Machine-learning estimates, not calculations

{"compound": "zinc-blende ZnTe(110) with a monoclinic Lu2WO6(001) overlayer", "method": "ML-r2SCAN+rVV10", "ideal work of separation [J/m2]": 0.64}
{"compound": "P63/mmc Zr(0001) on R-3c Ti2O3(0001)", "method": "ML-r2SCAN+rVV10", "ideal work of separation [J/m2]": 2.46}